* trigonal Ti₂Co₃O₉ in #156: ML-r²SCAN+U shifted to the HSE06 gap n(589 nm) 3.1
* triclinic MnCr(BO₃)₂ in #2, for T = 300 K: ML-r²SCAN+U median speed of heat-carrying phonons 4.5 km/s
* rhombohedral Sm₂Gd₃Ti₃Zn₄Ag₁₂ in #166: ML-r²SCAN imaginary part of the dielectric constant due to interband transitions at 1.5 eV 20
* hexagonal In₃Fe in #176: ML-r²SCAN magnetization M 0.00 Bohr magnetons per atom